* F₂₁I₃LiPt₄Rb₇ [#96], at T = 300 K: ML-r²SCAN+rVV10 κ_lat without phonon-isotope scattering 0.5 W m-1 K-1
* As₂Cd₃La₃O₃P [#129], temperature: 300: ML-r²SCAN directionally averaged lattice thermal conductivity κl at 300 K for a monoisotopic composition (Peierls–Boltzmann equation, r2SCAN) 4 W m-1 K-1
* P₂Pb₃S₈ [#198], at T = 300 K: ML-r²SCAN+rVV10 κ_lat without phonon-isotope scattering 0.4 W m-1 K-1
* AsGeMnP [#9]: ML-r²SCAN directionally averaged lattice thermal conductivity κl at 300 K for a monoisotopic composition (Peierls–Boltzmann equation, r2SCAN) 15 W m-1 K-1
* B₆Bi₅K₄Sn₆ [#196], temperature: 300: ML-r²SCAN directionally averaged lattice thermal conductivity κl at 300 K for a monoisotopic composition (Peierls–Boltzmann equation, r2SCAN) 0.4 W m-1 K-1
* CaO₅Ti₂ [#63]: ML-r²SCAN directionally averaged lattice thermal conductivity κl at 300 K for a monoisotopic composition (Peierls–Boltzmann equation, r2SCAN) 5 W m-1 K-1
* titanium ditelluride [#122], temperature: 300: ML-r²SCAN directionally averaged lattice thermal conductivity κl at 300 K for a monoisotopic composition (Peierls–Boltzmann equation, r2SCAN) 1.8 W m-1 K-1
* CsLuO₂ [#166]: ML-r²SCAN directionally averaged lattice thermal conductivity κl at 300 K for a monoisotopic composition (Peierls–Boltzmann equation, r2SCAN) 7 W m-1 K-1